Estimated by a model fitted to DFT

crystal, space group, system, method, remark, result
monoclinic ZrO2, P21/c, vacancy of Zr next to a vacancy of Zr, ML-estimated HSE, -, binding energy (positive if they attract) (v_Zr(-4) + v_Zr(0) → v_Zr–v_Zr(-4)) 1.29 eV
h-BN, "P63/mmc, hexagonal", nearest-neighbor Ga_{B}–F_{N} pair, ML-estimated HSE, shallow levels aren't counted, transition level above valence band (0/-1) 4.64 eV
CdTe, -, "interstitial bromine diffusion, 1- charge state", estimated r²SCAN, -, migration barrier 0.81 eV
4H-SiC, -, nearest-neighbor Mn_{i}–F_{C} pair, ML-predicted HSE, shallow levels aren't counted, transition level above valence band (+2/+1) 1.49 eV
cubic Sc2O3, "Ia-3, cubic", nearest-neighbor W_{Sc}–Mg_{Sc} pair, surrogate HSE, -, binding energy (positive if they attract) (Mg_Sc(-1) + W_Sc(+2) → Mg_Sc–W_Sc(+1)) 0.66 eV
diamond (C), -, nearest-neighbor Sn_{C}–Nb_{C} pair, surrogate HSE, shallow levels aren't counted, transition level above valence band (0/-1) 3.92 eV
HfSiO4, I41/amd, "Ag migration by the interstitial mechanism, zircon-type, charge +2", estimated HSE, -, migration barrier 0.32 eV
ZnSe, -, "interstitial manganese diffusion, 1+ charge state", ML-predicted HSE, -, migration barrier 0.46 eV